Estimated by a model fitted to DFT

1. diamond cubic Si, substitutional Se atom neighboring a Fe interstitial defect: ML-HSE (remark: shallow levels aren't counted) E(2+/+) - E_VBM 0.47 eV
2. ZrO2 in P21/c, Zn migration by the vacancy mechanism, monoclinic, on Zr's site, paired with a vacancy of Zr, charge -4: surrogate r²SCAN migration barrier 2.59 eV
3. cubic Sc2O3, Lu on the Sc site neighboring Mo on the Sc site: ML-estimated HSE (remark: shallow levels aren't counted) E(3+/2+) - E_VBM 1.72 eV
4. wurtzite AlN, B on the Al site neighboring W on the Al site: surrogate HSE (remark: shallow levels aren't counted) E(2+/+) - E_VBM 2.53 eV
5. TaLiO3 in No. 161, diffusion of the Si_O-Vac_O complex, rhombohedral, charge state 0: estimated HSE migration barrier 2.84 eV
6. α-quartz SiO2 in P3221, Y on Si's site next to interstitial H: ML-HSE association energy (positive means attraction) for n-type limit, EF = Ec -0.48 eV
7. wurtzite GaN in P63mc, Cd on Ga's site next to La on Ga's site: ML-predicted HSE (remark: shallow levels aren't counted) E(0/−) - E_VBM 0.77 eV
8. zinc-blende ZnSe, Cd on the Zn site neighboring W on the Zn site: ML-estimated HSE association energy (positive means attraction) for (Cd_Zn-W_Zn)^{+} from Cd_Zn^{0} + W_Zn^{+} 0.12 eV
9. AlAs in No. 216, Ge_i migration, zinc-blende, charge state +2: ML-r²SCAN migration barrier 1.23 eV
10. cuprite Cu2O, Na on the Cu site neighboring a Ni interstitial defect: ML-HSE (remark: shallow levels aren't counted) E(+/0) - E_VBM 0.91 eV
11. zinc-blende InP in No. 216, N on the P site neighboring a Co interstitial defect: ML-predicted HSE association energy (positive means attraction) for (N_P-Co_i)^{+} from N_P^{0} + Co_i^{+} 0.16 eV
12. CoSi2 in No. 225, diffusion of the O_Co-Vac_Co complex, fluorite-type: estimated r²SCAN migration barrier 3.68 eV
13. ordered Hf0.5Zr0.5O2 in No. 7, La on the Hf site neighboring Sc on the Zr site, ordered alloy: ML-estimated HSE (remark: shallow levels aren't counted) E_CBM - E(0/2−) 4.32 eV
14. m-HfO2, Ba on the Hf site neighboring a K interstitial defect: estimated HSE (remark: shallow levels aren't counted) E(+/−) - E_VBM 1.39 eV
15. α-Al2O3, Fe on the Al site neighboring Hf on the Al site: estimated HSE (remark: shallow levels aren't counted) E(+/0) - E_VBM 3.43 eV
16. zinc-blende Si0.5Ge0.5, P on the Ge site neighboring Sc on the Ge site, ordered alloy: surrogate HSE association energy (positive means attraction) for neutral pair from neutral constituents 1.56 eV
17. Si3N4 in No. 176, Bi_i migration, β-phase, charge state +1: ML-r²SCAN migration barrier 0.16 eV
18. cubic GaP, Hf on the Ga site neighboring S on the P site: surrogate HSE association energy (positive means attraction) for EF = Ev + Eg/2 -0.41 eV
19. rutile TiO2 in No. 136, C on the O site neighboring I on the O site: ML-HSE association energy (positive means attraction) for neutral pair from neutral constituents 1.15 eV
20. Y2O3 in No. 206, diffusion of the Cl_O-Vac_O complex, bixbyite, charge state +1: ML-predicted r²SCAN migration barrier 2.79 eV
21. 4H-SiC, F on the C site neighboring a Cr interstitial defect: ML-estimated HSE association energy (positive means attraction) for (F_C-Cr_i)^{+} from F_C^{+} + Cr_i^{0} 1.97 eV
22. AlLaO3 in No. 167, Mo_i migration, rhombohedral, charge state +2: ML-HSE migration barrier 1.62 eV
23. sinoite (Si2N2O), B on the Si site neighboring Li on the Si site: estimated HSE association energy (positive means attraction) for neutral pair from neutral constituents 1.47 eV
24. CuAu-I ordered In0.5Ga0.5As in No. 115, C on the As site neighboring a C interstitial defect, ordered alloy: ML-estimated HSE association energy (positive means attraction) for EF = Ev + Eg/2 1.9 eV
25. GeO2 in No. 152, B_i migration, α-quartz, charge state +3: ML-predicted r²SCAN migration barrier 0.85 eV
26. ZnGaInO4 in No. 10, Li on the In site neighboring Sn on the Zn site, ordered alloy: ML-estimated HSE association energy (positive means attraction) for (Li_In-Sn_Zn)^{0} from Li_In^{2-} + Sn_Zn^{2+} 1.4 eV
27. C in Fd-3m, Mg on C's site next to interstitial Co: ML-predicted HSE (remark: shallow levels aren't counted) E(+/0) - E_VBM 1.6 eV
28. WS2 in No. 194, Ta_i migration, bulk 2H, charge state +5: ML-r²SCAN migration barrier 1.43 eV
29. MgO in Fm-3m, Al on Mg's site next to C on Mg's site: ML-estimated HSE association energy (positive means attraction) for (Al_Mg-C_Mg)^{+} from Al_Mg^{+} + C_Mg^{0} 0.48 eV
30. cubic ZnS, Sb on the Zn site neighboring a F interstitial defect: estimated HSE association energy (positive means attraction) for (Sb_Zn-F_i)^{+} from Sb_Zn^{+} + F_i^{0} 0.25 eV
31. MoS2 in P63/mmc, W migration by the interstitial mechanism, bulk 2H, charge +2: estimated HSE migration barrier 1.35 eV
32. YF3 in No. 62, B_i migration, orthorhombic, charge state -1: ML-estimated r²SCAN migration barrier 1.23 eV